Surrogate-model predictions for materials that may not exist (not simulated directly):

We ran ML-DFT (r2SCAN) on Al9In2GaN12 (space group R3m) and found that its high-frequency relative permittivity is 4.69.

When the (012) C13H4F5N surface (space group P-1) (from the bulk band edges) is calculated with ML-r²SCAN+rVV10, the ionisation energy is 6.19 eV.

We ran ML-r²SCAN+rVV10 on Re(0001) deposited on O-terminated PtCoO2(0001) (remark: this method failed a lab check) and found that its W_sep is 3.94 J/m².

When Al on Ti's site in TiGe2O6 (space group C2/c) is calculated with ML-r²SCAN with HSE06 band edges (remark: further charges may be stable), the (0/1−) CTL above the VBM is 1.66 eV.